Machine-learning estimates, not calculations

| Crystal | Case | Theory | Migration enthalpy [eV] |
|---|---|---|---|
| diamond | Zr in interstitial configuration in the +2 charge state | surrogate r2SCAN | 2.31 |